Neural-network predictions for real and hypothetical materials (not simulated directly).

ML-r2SCAN+rVV10 with HSE06 band edges predicts that Pd(111)/Si₃N₄(101̄0) (β-silicon nitride structure) has a Schottky barrier to the conduction band of 4.0 eV.
ML-r2SCAN+rVV10 with HSE06 band edges predicts that Re(0001)/K-terminated KMgF₃(001) (cubic perovskite structure) has a Schottky barrier to the conduction band of 5.8 eV.